Machine-learning estimates, not calculations

crystal & method & remark & ideal work of separation (W_sep) [J/m2] \\
\hline
Fd-3m TiW(100) [bcc (100)] on Fm-3m MgSe(100) & ML-estimated r2SCAN+rVV10 & this method failed a lab check: work of separation & 1.37 \\
LuVO4(110) covered by Zr5Te4(110) & ML-estimated r2SCAN+rVV10 & this method failed a lab check: work of separation & 0.78 \\